# Values estimated by a neural network

## Cu₃GaAl₂Se₆ in C2, substitutional Ni impurity at the Ga site (Ni_Ga), at the chemical potential limit most favorable to the defect
ML-r2SCAN with HSE06 band edges results
remark: further charges may be stable
formation energy for EF in the middle of the band gap: 0.18 eV

## ZrCdSi₂Ni₈Pt₂ in P1
ML-DFT-r2SCAN results
bulk modulus: 198 GPa

## B₁₅C₁₈N₂₀H₄₇ glass (at.%, density 2.766 g/cm³)
ML-r2SCAN+rVV10 results
remark: a learned potential made the glass
Young's modulus: 419 GPa

## Mg₂Ag₁₂Ga₇ in P-3
ML-DFT-r2SCAN results
bulk resistivity at room temperature: 17.2 micro-ohm cm

## (SnO₂)₀.₄₄₄(In₂O₃)₀.₁₇(GeO₂)₀.₂₁₁(ZnO)₀.₁₇₅ glass
ML-r2SCAN+rVV10 results
remark: a learned potential made the glass
mass density (ρ): 6.21 g/cm³

## TcBrF₆ in C2/c
ML-DFT-HSE06 results
predicted VBM–CBM gap: 1.87 eV

## Nd₄GeO₈ in Cccm
ML-DFT-HSE06 results
static dielectric constant: 15.8

## Sc₂Be₂C₂S in P6₃/mmc
ML-DFT-r2SCAN results
bulk modulus: 155 GPa

## Zr₅Ge₃/Ga₂AsSb(110) Schottky contact
ML-r2SCAN with HSE06 band edges results
remark: this method failed a lab check
n-type Schottky barrier: 0.06 eV

## Mg₂ZnS₃ (010) in Fdd2
ML-r2SCAN+rVV10 results
specific surface energy: 0.71 J m-2

## Si₆Sb₉Se₈₅ glass
an ML model of a learned potential results
mass density (ρ): 4.20 g/cm³

## Pd₃Te₄ in P-3m1
ML-DFT-HSE06 results
predicted VBM–CBM gap: 0.00 eV